Machine-learning estimates, not calculations

[ML-predicted DFT-HSE06] wurtzite beryllium monoxide in No. 186, fluorine–potassium defect pair (F_{O}–K_{i}): binding energy of the complex (Fermi energy at the conduction band edge, positive means attraction) = 1.93 eV
[ML-predicted DFT-HSE06] monoclinic hafnium(IV) oxide, iron–yttrium defect pair (Fe_{Hf}–Y_{Hf}): binding energy of the complex ((Fe_{Hf}–Y_{Hf})⁰ from Fe_{Hf}¹⁺ + Y_{Hf}¹⁻, positive means attraction) = 0.46 eV
[ML-predicted DFT-HSE06] zircon-type hafnium(IV) silicate, tin–zinc defect pair (Sn_{Hf}–Zn_{Si}): binding energy of the complex (neutral pair from neutral constituents, positive means attraction) = 0.34 eV
[surrogate DFT-HSE06] bixbyite In2O3 in Ia-3, K on In's site next to interstitial O: binding energy of the complex ((K_{In}–O_{i})¹⁻ from K_{In}²⁻ + O_{i}¹⁺, positive means attraction) = 1.58 eV
[estimated DFT-HSE06] rutile (titanium(IV) oxide), carbon–indium defect pair (C_{Ti}–In_{Ti}): binding energy of the complex (neutral pair from neutral constituents, positive means attraction) = 0.58 eV
[ML-predicted DFT-HSE06] Ge (germanium), aluminum–nitrogen defect pair (Al_{Ge}–N_{i}): binding energy of the complex (neutral pair from neutral constituents, positive means attraction) = 1.32 eV
[ML-predicted DFT-HSE06] α-tin(II) oxide in No. 129, gallium–sodium defect pair (Ga_{Sn}–Na_{i}): binding energy of the complex (neutral pair from neutral constituents, positive means attraction) = 0.8 eV
[surrogate DFT-HSE06] CdTe (cadmium(II) telluride), lithium–vacancy defect pair (Li_{Cd}–V_{Cd}): binding energy of the complex ((Li_{Cd}–V_{Cd})¹⁻ from Li_{Cd}¹⁻ + V_{Cd}⁰, positive means attraction) = 0.21 eV
[ML-predicted DFT-HSE06] InP (indium monophosphide), arsenic–nickel defect pair (As_{P}–Ni_{In}): binding energy of the complex (Fermi energy at mid-gap, positive means attraction) = 0.17 eV
[ML-estimated DFT-HSE06] GaAs (gallium monoarsenide), iron–magnesium defect pair (Fe_{Ga}–Mg_{Ga}): binding energy of the complex (neutral pair from neutral constituents, positive means attraction) = 0.2 eV
[ML-predicted DFT-HSE06] wurtzite GaN in P63mc, Mo on Ga's site next to interstitial Fe: binding energy of the complex (Fermi energy at the valence band edge, positive means attraction) = -2.5 eV
[ML-estimated DFT-HSE06] h-BN in P63/mmc, F on N's site next to interstitial Fe: binding energy of the complex (Fermi energy at mid-gap, positive means attraction) = 1.45 eV
[estimated DFT-HSE06] 3C-carborundum in No. 216, tellurium-for-silicon substitution complexed with the vanadium interstitial: binding energy of the complex ((Te_{Si}–vanadium_{i})⁴⁺ from Te_{Si}²⁺ + vanadium_{i}²⁺, positive means attraction) = -1.66 eV
[estimated DFT-HSE06] beta-Ga2O3 in C2/m, Ti on Ga's site next to Ti on Ga's site: binding energy of the complex (Fermi level at the host's own trapped hole's level, positive means attraction) = -0.31 eV
[estimated DFT-HSE06] 2H-tungsten(IV) selenide, germanium–silicon defect pair (Ge_{W}–Si_{W}): binding energy of the complex ((Ge_{W}–Si_{W})²⁻ from Ge_{W}¹⁻ + Si_{W}¹⁻, positive means attraction) = -0.04 eV
[ML-predicted DFT-HSE06] cubic diamond (carbon), calcium–copper defect pair (Ca_{C}–Cu_{C}): binding energy of the complex ((Ca_{C}–Cu_{C})¹⁻ from Ca_{C}⁰ + Cu_{C}¹⁻, positive means attraction) = 6.69 eV
[ML-predicted DFT-HSE06] α-calcium difluoride, fluorine–potassium defect pair (F_{i}–K_{i}): binding energy of the complex ((F_{i}–K_{i})⁰ from F_{i}¹⁻ + K_{i}¹⁺, positive means attraction) = 0.77 eV
[estimated DFT-HSE06] ZnTe (zinc telluride), silicon–silicon defect pair (Si_{Zn}–Si_{Zn}): binding energy of the complex ((Si_{Zn}–Si_{Zn})⁴⁺ from Si_{Zn}²⁺ + Si_{Zn}²⁺, positive means attraction) = -1.18 eV
[estimated DFT-HSE06] tetragonal SrTiO3 in I4/mcm, Be on Ti's site next to a vacancy of Ti: binding energy of the complex ((Be_{Ti}–V_{Ti})⁰ from Be_{Ti}⁰ + V_{Ti}⁰, positive means attraction) = 0.89 eV
[surrogate DFT-HSE06] InGaZnO4 in P2/m, B-on-Zn substitution next to the Zn vacancy, compositionally ordered alloy: binding energy of the complex ((B_{Zn}–V_{Zn})²⁺ from B_{Zn}¹⁺ + V_{Zn}¹⁺, positive means attraction) = 0.35 eV
[ML-estimated DFT-HSE06] MgO (magnesium monoxide), titanium–nitrogen defect pair (Ti_{Mg}–N_{i}): binding energy of the complex ((Ti_{Mg}–N_{i})⁴⁺ from Ti_{Mg}²⁺ + N_{i}²⁺, positive means attraction) = -1.62 eV
[estimated DFT-HSE06] hexagonal La2O3 in P-3m1, W on La's site next to a vacancy of O: binding energy of the complex ((W_{La}–V_{O})⁰ from W_{La}⁰ + V_{O}⁰, positive means attraction) = 0.74 eV
[estimated DFT-HSE06] monoclinic ZrO2 in P21/c, Lu on Zr's site next to Ti on Zr's site: binding energy of the complex ((Lu_{Zr}–Ti_{Zr})¹⁻ from Lu_{Zr}¹⁻ + Ti_{Zr}⁰, positive means attraction) = 0.15 eV
[estimated DFT-HSE06] β-trisilicon tetranitride, carbon–lithium defect pair (C_{N}–Li_{Si}): binding energy of the complex (Fermi energy at mid-gap, positive means attraction) = 0.15 eV